Estimates, from a fitted model

For each compound: ML-estimated atomic volume [Å³]; ML-estimated total thermal conductivity [W/m·K]; ML-estimated formation enthalpy [eV per atom]; ML-estimated melting temperature [kelvins]; ML-estimated Debye θ [K]
BaCePd3InP4 19.8 8 -1.0 1500 266
Cs<sub>2</sub>MgO<sub>2</sub> 22 1.1 -2.0 1100 211
AlH<sub>9</sub>C<sub>3</sub> (No. 86) 10.0 4.0 -0.13 310 334
K4ZnSb2 42 1.2 -0.51 920 155
Cs<sub>2</sub>ZnO<sub>2</sub> 23 1.1 -1.6 1000 180
Ba0.79Sr0.21TiO3 12.7 3.2 -3.4 1900 428
NdSb<sub>1.31</sub>O<sub>0.69</sub> 24 9 -1.9 1600 223
La<sub>5</sub>Fe<sub>2</sub>Se<sub>2</sub> 27 1.3 -0.9 1300 188
V<sub>2</sub>Zn<sub>2</sub>CuO<sub>8</sub> 11.4 2.2 -2.0 1300 437
Mn3C10SO10 15.0 3.9 -0.9 910 333
SrTeSiO<sub>5</sub> 14.4 2.1 -2.5 1400 369
KAs<sub>2</sub>NO<sub>6</sub> 14.8 2.0 -1.3 810 317
La<sub>3</sub>GaO<sub>6</sub> 15.8 2.8 -3.4 2200 381
Rb<sub>4</sub>Ti<sub>3</sub>Se<sub>14</sub> 29 0.75 -1.0 900 163
Na<sub>4</sub>Sb<sub>2</sub>N<sub>3</sub>O<sub>9</sub>F<sub>7</sub> 13.4 1.2 -1.5 560 267
Si<sub>2</sub>AgH<sub>4</sub>N<sub>2</sub>O 11.9 2.1 -0.78 690 345
ErMo<sub>2</sub> 19.3 24 -0.01 2100 271
As<sub>3</sub>H<sub>5</sub>SeC<sub>2</sub>N<sub>4</sub>Cl<sub>4</sub> 16.8 1.3 -0.17 400 188
Ir<sub>3</sub>Ge 14.1 6.0 -0.18 1800 276
NaAgN<sub>2</sub>O<sub>6</sub> (No. 14) 13.0 0.9 -0.61 520 235
Cd<sub>0.38</sub>Ni<sub>0.62</sub>CO<sub>3</sub> 10.0 3.6 -1.5 1300 491
PbCSBrN 22 0.77 -0.19 670 159
Cs<sub>3</sub>Mg<sub>20</sub>Al<sub>14</sub> 24 21 -0.07 930 347
CsLiO 20 1.4 -1.6 910 199